Predictions of a model fitted to DFT for possibly hypothetical materials (not first-principles results)

* amorphous Si51Hf30Ca19 oxide: ML-r²SCAN (remark: a learned potential made the glass) zero-frequency dielectric constant 8.9
* amorphous As25S66Si9: ML-r²SCAN (remark: a learned potential made the glass) zero-frequency dielectric constant 6.84
* glassy Ge–As–Se (35 at.% Ge, 19 at.% As and 46 at.% Se): ML-r²SCAN (remark: a learned potential made the glass) zero-frequency dielectric constant 14.1
* glassy germanium silicon oxide (Ge$_{0.62}$Si$_{0.38}$O$_{2}$): ML-r²SCAN (remark: a learned potential made the glass) zero-frequency dielectric constant 4.82
* glassy Ge–As–P–Te (22 at.% Ge, 26 at.% As, 9 at.% P and 43 at.% Te): ML-r²SCAN (remark: a learned potential made the glass) zero-frequency dielectric constant 22.3
* glassy tantalum barium lead oxide (Ba/(Ta+Ba+Pb) = 0.38, Pb/(Ta+Ba+Pb) = 0.04): ML-r²SCAN (remark: a learned potential made the glass) zero-frequency dielectric constant 14.8
* glassy gallium aluminum oxide (Ga$_{0.59}$Al$_{0.41}$O$_{1.5}$): ML-r²SCAN (remark: a learned potential made the glass) zero-frequency dielectric constant 10.2
* glassy aluminum yttrium titanium magnesium oxide (Y/(Al+Y+Ti+Mg) = 0.33, Ti/(Al+Y+Ti+Mg) = 0.2, Mg/(Al+Y+Ti+Mg) = 0.05): ML-r²SCAN (remark: a learned potential made the glass) zero-frequency dielectric constant 15.3
* glassy tantalum titanium niobium oxide (Ti/(Ta+Ti+Nb) = 0.13, Nb/(Ta+Ti+Nb) = 0.03): ML-r²SCAN (remark: a learned potential made the glass) zero-frequency dielectric constant 20.4
* melt-quenched amorphous Pb–Zr (66 at.% Pb and 34 at.% Zr): ML-r²SCAN (remark: a learned potential made the glass) zero-frequency dielectric constant 21.1
* glassy silicon yttrium oxide (Y/(Si+Y) = 0.48): ML-r²SCAN (remark: a learned potential made the glass) zero-frequency dielectric constant 10.4
* glassy zirconium tantalum oxide (Ta/(Zr+Ta) = 0.12): ML-r²SCAN (remark: a learned potential made the glass) zero-frequency dielectric constant 23.8
* amorphous Zr67La33 oxide: ML-r²SCAN (remark: a learned potential made the glass) zero-frequency dielectric constant 24.5
* glassy aluminum zinc titanium oxide (Zn/(Al+Zn+Ti) = 0.36, Ti/(Al+Zn+Ti) = 0.06): ML-r²SCAN (remark: a learned potential made the glass) zero-frequency dielectric constant 10.5
* glassy indium zinc tin germanium oxide (Zn/(In+Zn+Sn+Ge) = 0.27, Sn/(In+Zn+Sn+Ge) = 0.15, Ge/(In+Zn+Sn+Ge) = 0.08): ML-r²SCAN (remark: a learned potential made the glass) zero-frequency dielectric constant 14.9
* glassy In-Sn-Ga-O (cation ratio In:Sn:Ga = 67:22:11): ML-r²SCAN (remark: a learned potential made the glass) zero-frequency dielectric constant 15.5
* glassy germanium hafnium oxide (Ge$_{0.55}$Hf$_{0.45}$O$_{2}$): ML-r²SCAN (remark: a learned potential made the glass) zero-frequency dielectric constant 11.4
* glassy boron magnesium zirconium oxide (Mg/(B+Mg+Zr) = 0.29, Zr/(B+Mg+Zr) = 0.13): ML-r²SCAN (remark: a learned potential made the glass) zero-frequency dielectric constant 7.8
* glassy lanthanum lead hafnium oxide (Pb/(La+Pb+Hf) = 0.25, Hf/(La+Pb+Hf) = 0.23): ML-r²SCAN (remark: a learned potential made the glass) zero-frequency dielectric constant 23.5
* glassy Ge–As–Se–S (37 at.% Ge, 15 at.% As, 43 at.% Se and 5 at.% S): ML-r²SCAN (remark: a learned potential made the glass) zero-frequency dielectric constant 14.1
* glassy Se–S (43 at.% Se and 57 at.% S): ML-r²SCAN (remark: a learned potential made the glass) zero-frequency dielectric constant 5.79
* glassy LiSi (atomic ratio Li:Si = 25:75): ML-r²SCAN (remark: a learned potential made the glass) zero-frequency dielectric constant 14.6
* glassy yttrium tantalum oxide (Ta/(Y+Ta) = 0.38): ML-r²SCAN (remark: a learned potential made the glass) zero-frequency dielectric constant 19.6
* glassy tin indium aluminum oxide (In/(Sn+In+Al) = 0.26, Al/(Sn+In+Al) = 0.14): ML-r²SCAN (remark: a learned potential made the glass) zero-frequency dielectric constant 14.4
* glassy Ge–Si–Te (30 at.% Ge, 42 at.% Si and 28 at.% Te): ML-r²SCAN (remark: a learned potential made the glass) zero-frequency dielectric constant 18.0
* glassy In–Si–Te–Se (5 at.% In, 24 at.% Si, 58 at.% Te and 13 at.% Se): ML-r²SCAN (remark: a learned potential made the glass) zero-frequency dielectric constant 12.0
* glassy silicon aluminum oxide (Al/(Si+Al) = 0.31): ML-r²SCAN (remark: a learned potential made the glass) zero-frequency dielectric constant 4.66
* glassy As–Te–Se (41 at.% As, 21 at.% Te and 38 at.% Se): ML-r²SCAN (remark: a learned potential made the glass) zero-frequency dielectric constant 15.5
* glassy SiAlBON (26 at.% Si, 5.9 at.% Al, 4.8 at.% B, 53.8 at.% O and 9.5 at.% N): ML-r²SCAN (remark: a learned potential made the glass) zero-frequency dielectric constant 4.70
* glassy La–Bi–Se (30 at.% La, 5 at.% Bi and 65 at.% Se): ML-r²SCAN (remark: a learned potential made the glass) zero-frequency dielectric constant 24.4
* amorphous Si59Ba22Zr19 oxynitride with 10% N: ML-r²SCAN (remark: a learned potential made the glass) zero-frequency dielectric constant 9.8
* glassy indium tin germanium oxide (Sn/(In+Sn+Ge) = 0.39, Ge/(In+Sn+Ge) = 0.16): ML-r²SCAN (remark: a learned potential made the glass) zero-frequency dielectric constant 14.5